Estimates, from a fitted model

# ML-estimated band gap [eV]; ML-estimated melting point T_m [K]
LaIn2.9Ga0.1S6 = 1.39 1332
Tb0.61Ba0.39In3S4 (terbium barium indium sulfide) = 1.69 1274
SrNaB5S9 = 3.06 943
Y3InFeS7 (yttrium indium iron sulfide) = 1.34 1582
Ho0.8Yb0.2SrO4 = 2.53 1728
Zr3Tl3AsSe6S3 = 1.15 1117
Eu0.97La0.03Zn2As2 = 1.08 1502
Li0.5GeCd0.4375Hg1.3125S4 = 2.46 1010
Si4H8PbS7 (space group P-1) = 3.09 528
RhCrO3 = 1.80 1912
Re3Se3.9Mn0.1Cl = 1.44 1151
Ge0.92Si0.08O2 = 5.08 1333
RuMnO3 (ruthenium manganese oxide) = 0.83 1563
potassium magnesium phosphate = 7.43 1391
Zn0.8Mn0.2Te (zinc manganese telluride) = 2.26 1312
Tl4TiSe4 (thallium titanium selenide) = 1.36 803
KHoZnS3 (space group Cmcm) = 3.31 1487
Ag0.8Cs2.2PSe3 = 2.33 850
Rb2Ta0.92Sb0.08Cl6 = 2.05 861
Rb2Mg2V2CO9 = 2.40 1342
Ag0.2Cu1.72O0.9N0.18 = 2.16 1167
Cs1.94Rb0.06AgSbBr6 = 2.17 797
PdP3S4.5O4.5 (space group P-1) = 2.19 712
SiAg2Te3 = 0.88 859
C2GeI8 = 2.09 387
Ba13Dy8Zn3.56Cd0.44Pt4O37 = 2.87 1978
Sr2Eu9Ta6Te27S4 = 0.47 1312
Li0.3AsAl0.7 = 1.75 1376
KMg0.75Be0.25Sb (potassium magnesium beryllium antimonide) = 1.06 1092
Zn0.56Mn2.44O4 (zinc manganese oxide) = 2.06 1726
Mg0.8Co0.2GeO3 = 3.88 1699
RbPbBr2.52Cl0.48 = 2.68 719